{"formula": "Sc5Sb2As2", "sg": "Cmce, no. 64", "xc": "ML-DFT-r2SCAN", "K_0 [GPa]": 80}
{"formula": "HfZr3N4", "sg": "I4/mmm, no. 139", "xc": "ML-DFT-r2SCAN", "shear modulus [GPa]": 164}
{"formula": "amorphous Ge64B36 oxide", "xc": "ML-r²SCAN+rVV10", "remark": "a learned potential made the glass", "energy of formation ΔE_f [eV/atom]": -1.99}
{"formula": "YZn3As3", "sg": "Pmc21", "case": "Li on Zn's site, in the growth that favours it most", "xc": "ML-r²SCAN with HSE06 band edges", "remark": "further charges may be stable", "formation energy (E_F = E_g/2) [eV]": -0.21}
{"formula": "CuInGeSe4", "sg": "I-4, no. 82", "case": "As substitutional on Ge", "xc": "ML-r²SCAN+rVV10 with HSE06 band edges", "remark": "further charges may be stable", "trap level E_t − E_v (+/0) [eV]": 0.92}
{"formula": "WP2 on Ge(001)", "xc": "ML-r²SCAN with HSE06 band edges", "remark": "this method failed a lab check", "φ_Bn [eV]": 0.56}
{"formula": "CsTbIn2O8", "sg": "Pccm, no. 49", "xc": "ML-DFT-HSE06", "remark": "4f levels left out", "estimated band gap [eV]": 3.88}
{"formula": "delta-Ni5Ga3", "xc": "ML-DFT-r2SCAN", "Drude plasma energy ħΩ_p [eV]": 4.10}
{"formula": "Pr3GaO6", "sg": "Cmc21, no. 36", "case": "(110) face, from the bulk band edges", "xc": "ML-DFT-r2SCAN", "remark": "4f levels left out", "E_vac − E_VBM [eV]": 5.22}
{"formula": "Sr4Al8Bi3Pt", "sg": "Pm, no. 6", "xc": "ML-DFT-r2SCAN", "Drude plasma energy ħΩ_p [eV]": 2.70}
{"formula": "hexagonal Ru(0001) contact to δ-ZnCl2(110)", "xc": "ML-r²SCAN+rVV10 with HSE06 band edges", "remark": "this method failed a lab check", "φ_Bn [eV]": 1.96}
{"formula": "La2Ni2Zn", "sg": "Immm, no. 71", "case": "Ni_Zn–Zn_Ni double antisite, charge: 0", "xc": "ML-DFT-r2SCAN", "antisite pair formation energy (nearby sites) [eV]": 0.50}
{"formula": "MgGa2 on AlN(0001)", "xc": "ML-r²SCAN with HSE06 band edges", "remark": "this method failed a lab check", "φ_Bn [eV]": 2.58}
{"formula": "MoAu", "sg": "Pmma, no. 51", "case": "(100) face", "xc": "ML-DFT-r2SCAN", "E_vac − E_F [eV]": 4.88}
{"formula": "Mn2TaAl", "sg": "Fm-3m", "case": "Al and Mn on each other's sites, charge: 0", "xc": "ML-DFT-r2SCAN", "antisite pair formation energy (nearby sites) [eV]": 0.48}
{"formula": "C6H20N6O8Pt", "sg": "P-1, no. 2", "case": "(11-1) face", "xc": "ML-DFT-r2SCAN", "E_vac − E_VBM [eV]": 5.62}